According to ML-r²SCAN+rVV10 with HSE06 band edges, P6<sub>3</sub>mc BeO(10-10)/Pnma CaZrO<sub>3</sub>(010) has a valence band offset ΔE<sub>v</sub> (positive if lower in CaZrO<sub>3</sub>) of -0.50 eV.

At the ML-r²SCAN+rVV10 with HSE06 band edges level, R-3m Bi<sub>2</sub>Te<sub>2</sub>Se(0001)/I4/mmm Ba<sub>2</sub>ZrO<sub>4</sub>(110), lattice match 2 shows a valence band offset ΔE<sub>v</sub> (positive if lower in Ba<sub>2</sub>ZrO<sub>4</sub>) of 1.09 eV.

At the ML-r²SCAN+rVV10 with HSE06 band edges level, Pmc21 AlGaN2(100) [wurtzite (11-20)] on Pnma Ca2Ge(001) shows a valence band offset ΔE<sub>v</sub> (positive if lower in Ca<sub>2</sub>Ge) of -2.73 eV.

According to ML-r²SCAN+rVV10 with HSE06 band edges, Cmcm Gd3NbO7(100) on R-3m RbLuSe2(0001) (remark: 4f levels left out) has a valence band offset ΔE<sub>v</sub> (positive if lower in RbLuSe<sub>2</sub>) of -1.76 eV.

At the ML-r²SCAN+rVV10 with HSE06 band edges level, R-3m Ba<sub>3</sub>Nb<sub>2</sub>O<sub>8</sub>(01-12)/P4<sub>2</sub>/mnm TiO<sub>2</sub>(100) shows a valence band offset ΔE<sub>v</sub> (positive if lower in TiO<sub>2</sub>) of -0.10 eV.

According to ML-r²SCAN+rVV10 with HSE06 band edges, P63mc MgTe(11-20) on F-43m InSb(110) has a valence band offset ΔE<sub>v</sub> (positive if lower in InSb) of -1.43 eV.

At the ML-r²SCAN+rVV10 with HSE06 band edges level, Immm CsS(101) on P41212 SiO2(001), fit 2 shows a valence band offset ΔE<sub>v</sub> (positive if lower in SiO<sub>2</sub>) of 4.53 eV.

According to ML-r²SCAN+rVV10 with HSE06 band edges, Pmc2<sub>1</sub> InGaN<sub>2</sub>(110) [wurtzite (10-10)]/P6<sub>3</sub>/mmc WSe<sub>2</sub>(0001) has a valence band offset ΔE<sub>v</sub> (positive if lower in WSe<sub>2</sub>) of -0.42 eV.